Al₂As₂BaO₇ (R32), 300 K
functional: ML-r2SCAN meta-GGA
heat-capacity-weighted anharmonic linewidth (% of frequency): 2.40

F₄Gd₂S₂Sr (I4/mmm), 300 K
functional: ML-r2SCAN meta-GGA
heat-capacity-weighted anharmonic linewidth (% of frequency): 2.83

Pb5S2I6 (C2/m), at 300 K
functional: ML-r2SCAN+rVV10
heat-capacity-weighted anharmonic linewidth (% of frequency): 5.66

ordered Mg₀.₅Zn₀.₅ScF₆ (Pm), 300 K
functional: ML-r2SCAN+U
heat-capacity-weighted anharmonic linewidth (% of frequency): 4.98

N₄Ta₂Zn (P2₁2₁2₁), 300 K
functional: ML-r2SCAN meta-GGA
heat-capacity-weighted anharmonic linewidth (% of frequency): 2.16

AsF₅Pd (P4/n), 300 K
functional: ML-r2SCAN meta-GGA
heat-capacity-weighted anharmonic linewidth (% of frequency): 6.30

ordered SrGeAs₁.₅P₀.₅ (C2), 300 K
functional: ML-r2SCAN meta-GGA
heat-capacity-weighted anharmonic linewidth (% of frequency): 3.40

Ra6ScGa2RhO12 (Pmc21), at 300 K
functional: ML-r2SCAN+U
heat-capacity-weighted anharmonic linewidth (% of frequency): 3.28

SrAgP (P63/mmc), at 300 K
functional: ML-r2SCAN+rVV10
heat-capacity-weighted anharmonic linewidth (% of frequency): 1.74

OSc₂Se₅Sr₅Te₂ (P6̄m2), 300 K
functional: ML-r2SCAN+rVV10
heat-capacity-weighted anharmonic linewidth (% of frequency): 1.81

K9Rb6Zn3Bi7 (Pbcn), at 300 K
functional: ML-r2SCAN+rVV10
heat-capacity-weighted anharmonic linewidth (% of frequency): 5.31

GdKO₂ (R3̄m), 300 K
functional: ML-r2SCAN meta-GGA
heat-capacity-weighted anharmonic linewidth (% of frequency): 2.19